{"formula": "InP/AlAsSb (Sb content 12.5%) heterojunction, (001) orientation, at the in-plane lattice constant of AlAs0.6875Sb0.3125", "xc": "ML-HSE06 + spin-orbit coupling", "remark": "this method failed a lab check", "ΔEc (AlAs0.875Sb0.125 relative to InP) [eV]": 0.4}
{"formula": "GaAsSb (Sb content 31.25%)/ZnMgSe (Zn content 50%) heterojunction, (001) orientation, at the in-plane lattice constant of Zn0.5Mg0.5Se", "xc": "ML-HSE06 + spin-orbit coupling", "remark": "this method failed a lab check", "ΔEc (Zn0.5Mg0.5Se relative to GaAs0.6875Sb0.3125) [eV]": 0.3}